Surrogate-model predictions for real and hypothetical materials (not first-principles results):

Task: estimate the ML-r2SCAN result for a film of FeSi on Al2O3 (remark: a learned potential made the glass).
Answer: unrelaxed work of separation 1.11 J/m^2

Task: estimate the ML-r2SCAN result for the (311) surface of Ti2B2O7 (space group C2/m).
Answer: specific surface energy 0.70 J/m^2

Q: What does ML-r²SCAN+rVV10 give for the At–Sr antisite pair in LiSr2AtO6 (space group C2/m) (charge: 0)?
A: The total energy change on exchanging the positions of two nearby atoms is 3.80 eV.

Q: What does ML-r²SCAN+U+rVV10 give for UOBr3 (space group P42/mnm)?
A: The effective mass of a hole (m*h) is 8.6 m₀.

Task: estimate the ML-r²SCAN+rVV10 with HSE06 band edges result for monolayer Bi2Se3 on Cr(110) (remark: this method failed a lab check).
Answer: n-type barrier height -0.47 eV

Task: estimate the ML-r²SCAN+rVV10 with HSE06 band edges result for rhombohedral InSe(0001) on InSe(0001) [P63/mmc].
Answer: valence band discontinuity ΔEv (positive if higher in the film) 0.04 eV

Q: What does ML-r²SCAN+rVV10 give for Mg2ZnP2 (space group Im-3) (temperature: 300)?
A: The r2SCAN-BTE orientationally averaged lattice thermal conductivity at 300 K in the isotopically pure limit is 2.77 W m⁻¹ K⁻¹.

Q: What does ML-r2SCAN give for a neutral Cu vacancy in Cu2ZnGePoS3 (space group Cm) (Cu-rich)?
A: The E_form is 0.16 eV.

Q: What does ML-r2SCAN give for Zr3OsO (space group Amm2)?
A: The bulk modulus B is 173 GPa.

Task: estimate the ML-r2SCAN result for ScPt6Cu (space group P3).
Answer: bulk modulus B 227 GPa

Task: estimate the ML-HSE06 result for HfTiCd2N4 (space group Pna21).
Answer: ΔEf -0.78 eV/atom

Q: What does ML-r²SCAN+rVV10 give for arsenene monolayer/NiSi2(111)?
A: The unrelaxed work of separation W_sep is 0.73 J/m^2.

Q: What does ML-r2SCAN give for CsKMn3Se4 (space group P2/c)?
A: The predicted electronic band gap is 2.15 eV.

Task: estimate the ML-r2SCAN result for BiNb7O19 (space group I41/a).
Answer: effective mass of a hole (m*h) 4.4 m₀

Q: What does an ML model of a dielectric-dependent hybrid + SOC give for BaSn0.25Ti0.75O3/NaTa0.25Sb0.75O3 on NaTaO3(001) (remark: this method failed a lab check)?
A: The conduction band discontinuity ΔEc (positive if higher in the second layer) is 0.13 eV.

Task: estimate the ML-r²SCAN+rVV10 result for BeGaAsTe (space group R3m).
Answer: bulk modulus B 66 GPa

Task: estimate the ML-r2SCAN result for BaTl2Si2O7 (space group C2/m).
Answer: me* 0.94 m₀

Q: What does ML-r2SCAN give for a film of crystalline Hf3YN4 on HfO2 (remark: a learned potential made the glass; this method failed a lab check)?
A: The effective work function (EWF) is 3.37 eV.

Q: What does ML-r2SCAN give for Na3Cr3SiS8 (space group Fdd2)?
A: The electronic contribution to the dielectric constant from r2SCAN is 6.05.

Task: estimate the ML-r2SCAN result for Sn at infinite dilution in Ta (space group Im-3m).
Answer: heat of solution ΔH_sol from the pure element -0.36 eV

Task: estimate the ML-HSE06 result for Sc2HfZrSn4 (space group P2/m).
Answer: predicted electronic band gap 0.00 eV

Q: What does ML-r²SCAN+rVV10 give for bilayer Na2Ti(OH)6 (remark: this method failed a lab check)?
A: The ideal work of separation is 0.490 J/m^2.

Q: What does ML-r²SCAN+rVV10 give for Ba2MoAtO2F5 (space group P-1)?
A: The predicted electronic band gap is 1.35 eV.

Q: What does ML-r²SCAN+rVV10 give for amorphous Sb48As13Se39 (remark: a learned potential made the glass)?
A: The E_form is -0.06 eV/atom.

Task: estimate the ML-r²SCAN with HSE06 band edges result for an interstitial H atom (H_i) in RbTaO3 (space group C2/m) (at the chemical potential limit most favorable to the defect) (remark: further charges may be stable).
Answer: formation energy ΔEf with the Fermi level at the center of the bandgap 0.26 eV

Q: What does ML-r²SCANh give for Ti2In7GaO16 (space group I4/mmm)?
A: The electronic contribution to the dielectric constant is 4.40.

Q: What does ML-r²SCAN+rVV10 give for Hf12O23 (space group C2)?
A: The bulk modulus B is 210 GPa.

Q: What does ML-r²SCAN+rVV10 with HSE06 band edges give for C2/m TaTe2(20-1) on C2/c Y2SiO5(10-1) (remark: this method failed a lab check)?
A: The n-type barrier height is 3.69 eV.

Task: estimate the ML-r2SCAN result for RhPb2 on SiGe(001).
Answer: interfacial energy 0.30 J/m^2

Q: What does ML-r²SCAN+U give for K6TeO6 (space group R-3)?
A: The modulus of rigidity (G) is 21.9 GPa.

Q: What does ML-r²SCAN+rVV10 with HSE06 band edges give for interstitial S in Cs5In2Bi3S10 (space group C2/c) (in the growth that favours it most) (remark: further charges may be stable)?
A: The formation energy ΔEf with the Fermi level at the center of the bandgap is 0.54 eV.

Task: estimate the ML-HSE06 result for a Mn-on-Mg antisite (MnMg) in MgMnO3 (space group R3c) (remark: further charges may be stable).
Answer: (+1/0) level relative to the valence band maximum 2.35 eV